Working with Zn5Ge3? Remember its ML-estimated resistivity is 46.3 μΩ cm.